ML estimates for possibly hypothetical materials

## tetragonal CeTl2RuBr3Cl6 (I4/mmm)
ML-HSE06 results
ion-clamped dielectric constant: 4.29

## orthorhombic NaCdAlF6 (Pnma)
ML-r2SCAN results
ion-clamped dielectric constant: 2.09

## triclinic AgCo(BF4)F2 (P1)
ML-r2SCAN results
ion-clamped dielectric constant: 2.32

## Ba2Mg3H10 (C2/m)
ML-HSE06 results
ion-clamped dielectric constant: 4.03

## InAg2BiSe4O16 (C2/m)
ML-r2SCAN results
ion-clamped dielectric constant: 3.58

## triclinic Cs2K2Tl2Cr2PbO12 (P-1)
ML-HSE06 results
ion-clamped dielectric constant: 3.38

## trigonal LaSiSbO6 (P312)
ML-r2SCAN results
ion-clamped dielectric constant: 3.58

## orthorhombic SrCdS2 (Pnma)
ML-HSE06 results
ion-clamped dielectric constant: 5.21